Note: every value here is a machine-learned estimate of the named method's result; none was calculated or measured. Some random noise has been added.

This section concerns a single nickel adatom and an extra zinc atom on the monolayer in adjacent positions in the 1L MoTe2 lattice, whose complex binding energy (sum of the two neutral formation energies minus that of the neutral pair) in ML-estimated DFT-HSE06 is 0.9 eV.
[ML-estimated r2SCAN+rVV10] The relaxed work of adhesion for the CuAu(101)/TaN(110) (rock salt structure) stack with 8.6e14 hydrogen atoms per square centimetre between the layers (remark: this method has passed no lab check, and failed one on pairs that react) is 1.4 J/m2.
For the Na(110)/LaAlO3(11-20) (rhombohedral perovskite type) boundary decorated with 1 ML of sulfur (remark: this method failed a lab check: a work of adhesion's change between two substrates), we find the ML-estimated r2SCAN+rVV10 relaxed work of adhesion to be 0.3 J/m2.
Modelling phosphorus on a host lattice site sitting between the Hf5Ge3 film and the Si(111) surface (remark: an idealized interface) with ML-estimated DFT-r2SCAN, one finds that the bulk-to-interface segregation energy is -1.20 eV.
With ML-estimated DFT-HSE06, the binding energy (positive if they attract) (between neutral defects) for a complex of zinc-site palladium and a scandium interstitial defect in zinc-blende ZnSe (F-43m, cubic) is about 2.9 eV.
Based on ML-estimated DFT-HSE06, the pair binding energy (neutral pair from neutral constituents, energy released on pairing) for the complex formed by a tantalum interstitial and a molybdenum interstitial (Ta<sub>i</sub>–Mo<sub>i</sub>) in diamond-cubic Ge is estimated at about 1.18 eV.
The ML-estimated DFT-HSE06 data give the binding energy Eb (positive = bound) for neutral pair from neutral constituents for an As–Cd defect pair (AsGe–CdGe) in zinc blende SiGe (alloy with ordered site occupancy) as 1.12 eV.
For the relaxed separation work for a film of Ir(111) on Sr2TiO4(001) (K2NiF4 type) with fluorine impurities at 6.0e14 cm⁻² at the interface (remark: not checked against measurements), the ML-estimated DFT-r2SCAN value is about 1.26 J/m2.
When a film of Pt(001) on RuO2(101) (rutile type) with a sheet density of 3.4e14 boron atoms per cm² at the interface (remark: this method has passed no lab check, and failed one on pairs that react) is treated with ML-estimated r2SCAN+rVV10, the relaxed separation energy per unit area is 1.9 J/m2.
The ML-estimated DFT-HSE06 data give the neutral-interstitial binding energy for the complex formed when an extra platinum atom between lattice sites joins a single Te4V defect in silicon as 0.72 eV.
ML-estimated DFT-r2SCAN solute segregation energy (energy with the dopant at its preferred interface site less that with it in the semiconductor) for a single aluminum interstitial at the plane of contact between LaGe and Si(110) (remark: an idealized interface): about -2.45 eV.
For the relaxed work of separation for a film of Cr(110) on HfO2(111) (baddeleyite structure) with manganese at 12.3 atoms per nm² at the interface (remark: not checked against measurements), the ML-estimated DFT-r2SCAN value is about 2.00 J/m2.
Modelling an interface between La0.9Ga0.1O1.5 and SiGe(100) containing substitutional gallium on the Si site (remark: an idealized interface; a learned potential made the glass) with ML-estimated DFT-r2SCAN, one finds that the segregation energy (dopant energy at the best interface site minus that inside the semiconductor) is -0.1 eV.
